## LiAg3SbS5 in P42/mmc
ML-DFT (PBEsol) results
shear modulus μ: 17.1 GPa

## crystalline TaZrN2/a-SiO2 interface
ML-r2SCAN meta-GGA results
remark: a learned potential made the glass
unrelaxed work of separation: 0.64 J m-2